Rough figures, taken from calculations and perturbed at random.

In this work, the solute partitioning energy from silicon into GaP for interfacial Na_i in GaP/Si(001) (1.69 x 10^14 cm^-2) at the approximate r²SCAN level is 0.0 eV.
For the Ge/Si(111) heterojunction with N on an interfacial Ge or Si site (1.95 x 10^14 cm^-2) (remark: another sort of site lies lower), approximate r²SCAN gives the partitioning energy (bulk Ge minus bulk Si) as 0.5 eV.
The approximate r²SCAN value of the partitioning energy (bulk Ge minus bulk Si) for the Ge/Si(001) heterojunction with Sb on an interfacial Ge or Si site (1.69 x 10^14 cm^-2) is 0.14 eV.
The predicted solute partitioning energy from silicon into Si0.5Ge0.5 for Sn in place of Ge or Si at the interface of Si0.5Ge0.5 on Si(111) (1.95×10¹⁴ per cm²) (remark: the alloy is an ordered stand-in), using approximate HSE, is 0.0 eV.
At the approximate HSE level, the partitioning energy (bulk Ge minus bulk Si0.25Ge0.75) for C substituting for Ge or Si at the interface of Ge grown on Si0.25Ge0.75(001) (1.59 x 10^14 cm^-2) (remark: the alloy is an ordered stand-in) is 0.20 eV.
The table lists the approximate r²SCAN energy change on moving the impurity from the interior of GaAs to the interior of Al0.25Ga0.75As for Be replacing Al or Ga at the interface of Al0.25Ga0.75As grown on GaAs(001) (1.56 x 10^14 cm^-2) as 0.17 eV.
The predicted energy change on moving the impurity from the interior of In0.5Ga0.5As to the interior of In0.5Al0.5As for the In0.5Al0.5As/In0.5Ga0.5As(001) heterostructure with an interfacial As atom replaced by P (1.44 x 10^14 cm^-2), using approximate HSE, is about -0.09 eV.
Our approximate HSE estimate of the energy change on moving the impurity from the interior of GaAs to the interior of Al0.25Ga0.75As for the hydrogen interstitial at the interface between Al0.25Ga0.75As and the GaAs(001) substrate (1.56 x 10^14 cm^-2) is about -0.04 eV.
